| Compound | Symmetry | Case | Method | Remark | Result |
|---|---|---|---|---|---|
| KMnRhCl<sub>6</sub> | P312, no. 149 | - | ML-r²SCAN+U+rVV10 and HSE06 | - | electronic permittivity 3.13 |
| ordered Si<sub>0.3</sub>Sn<sub>0.7</sub>O<sub>2</sub> | Cmmm, no. 65 | point defect V<sub>Si</sub>, at the allowed chemical potentials that minimize its formation energy | ML-r²SCAN with HSE06 band edges | further charges may be stable | formation energy with Fermi level in mid gap 7.61 eV |
| NpSb<sub>2</sub>O<sub>6</sub> | C2/m, no. 12 | point defect N<sub>O</sub> | ML-r²SCAN with HSE06 band edges | further charges may be stable | transition level above valence band (0/-1) 0.75 eV |
| TlNa<sub>2</sub>AsS<sub>4</sub> | Ama2, no. 40 | temperature: 300 | ML-r²SCAN | - | mean lattice thermal conductivity with one isotope of each element at 300 K by the Boltzmann equation in r2SCAN 0.38 W/(m K) |
| SrS<sub>2</sub>(112)/Sr<sub>2</sub>PtF<sub>6</sub>(100) (Cmce) | - | - | ML-r²SCAN+rVV10 | this method failed a lab check | work of separation 1.13 J/m² |
| amorphous Ti70Ta30 oxide | - | - | ML-r²SCAN with HSE06's shift | a learned potential made the glass; this method failed a lab check | predicted Tauc gap 4.13 eV |
| BaCu<sub>3</sub>Ni<sub>2</sub>F<sub>12</sub> | P2, no. 3 | - | ML-r²SCAN+U+rVV10 | - | hole mass 15.5 m_e |
| Sb(01-12)/ML α-In<sub>2</sub>Se<sub>3</sub> (tetrahedral In down) | - | - | ML-r²SCAN+rVV10 with HSE06 band edges | this method failed a lab check | electron barrier 0.35 eV |
| Ti<sub>7</sub>C<sub>10</sub>N<sub>2</sub> | P-6m2, no. 187 | - | ML-r²SCAN | - | predicted band gap 0.00 eV |
| film of AuPb<sub>2</sub> on InAlP<sub>2</sub>(001) | - | - | ML-r²SCAN | - | interface energy 0.67 J/m² |
| In<sub>0.5</sub>Ga<sub>0.5</sub>As<sub>0.75</sub>P<sub>0.25</sub>/In<sub>0.8125</sub>Ga<sub>0.1875</sub>As<sub>0.1875</sub>P<sub>0.8125</sub>, pseudomorphic on InP(001) | - | - | ML-HSE06+SOC | this method failed a lab check | hole barrier from the first layer into the second 0.25 eV |
| Hf3Mn on amorphous Al2O3 | - | - | ML-r²SCAN | a learned potential made the glass | unrelaxed work of separation 3.69 J/m² |